Neural-network predictions

With ML-r2SCAN+U, we obtain for Lu2MgO5 in Pnma a zero-point energy (ZPE) of 64.1 meV/atom.